Surrogate-model predictions

Within ML-HSE06, boron substituting for silicon paired with a potassium atom at an interstitial site in diamond cubic Si (Fd-3m) is found to have an energy gain upon B_Si(-1) + K_i(+1) → B_Si–K_i(0) of 0.35 eV.
Within estimated HSE06, As on C's site next to C on Si's site in 3C-SiC is found to have a pair binding energy at total charge +1 of 1.23 eV.
Within ML-estimated HSE06, the Fe_i-O_i complex in wurtzite GaN is found to have a binding energy associated with Fe_i(+2) + O_i(0) → Fe_i–O_i(+2) of 1.09 eV.
A complex of substitutional calcium on the silicon sublattice and a vacant oxygen site in Si2N2O (Cmc21) was studied in ML-HSE06, where its neutral binding energy equals 4.16 eV.
A complex of substitutional iron on the tin sublattice and a chlorine atom at an interstitial site in rutile SnO2 was studied in ML-HSE06, where its complex binding energy with E_F at the valence band's top equals -0.32 eV.
Substitutional Fe on the Al site with N occupying one O site as its nearest neighbour in α-Al2O3 was studied in ML-HSE06, where its reaction energy gain for Fe_Al(0) + N_O(+2) → Fe_Al–N_O(+2) equals 0.81 eV.
The 1NN complex of one K atom in an interstitial position with F at an interstitial site in monoclinic HfO2 was studied in estimated HSE06, where its defect-pair binding energy for F_i(-1) + K_i(+1) → F_i–K_i(0) equals 0.68 eV.
Carbon substituting for oxygen paired with tellurium in place of one oxygen atom in α-quartz SiO2 (P3221) was studied in ML-HSE06, where its binding energy with the Fermi level at the conduction band's bottom equals 1.27 eV.
Within surrogate HSE06, Ga on O's site next to K on Zn's site in InGaZnO4 (P2/m) (an ordered alloy) is found to have a neutral-state association energy of 2.82 eV.
Within ML-estimated HSE06, the B-on-Ga substitution as a nearest neighbour of the W-on-Ga substitution in β-Ga2O3 (C2/m) is found to have a binding energy (positive if they attract) (B_Ga(0) + W_Ga(+2) → B_Ga–W_Ga(+2)) of 0.28 eV.
Within ML-estimated HSE06, the Na_Al-K_i complex in w-AlN is found to have a stabilization energy of the pair in Na_Al(-1) + K_i(+1) → Na_Al–K_i(0) of 1.16 eV.
Li on Ge's site next to interstitial F in rutile GeO2 (P42/mnm) was studied in ML-predicted HSE06, where its binding energy of the complex formed via Li_Ge(0) + F_i(0) → Li_Ge–F_i(0) equals 1.96 eV.
Within surrogate HSE06, the Na_i defect as a nearest neighbour of N at a site normally held by B in bulk hexagonal BN is found to have a fixed-charge binding energy (q = +1) of 0.62 eV.
Interstitial O beside Ga replacing a Ge atom in germanium was studied in estimated HSE06, where its stabilization energy of the pair in Ga_Ge(-1) + O_i(0) → Ga_Ge–O_i(-1) equals 0.12 eV.
Within ML-predicted HSE06, Ga on La's site next to P on O's site in hexagonal La2O3 is found to have a charge-conserving binding energy for Ga_La(0) + P_O(+1) → Ga_La–P_O(+1) of 1.41 eV.
A nearest-neighbor pair of substitutional W on the Ti sublattice and Br in place of one O atom in anatase TiO2 was studied in ML-predicted HSE06, where its reaction energy gain for Br_O(+1) + W_Ti(+2) → Br_O–W_Ti(+3) equals -0.29 eV.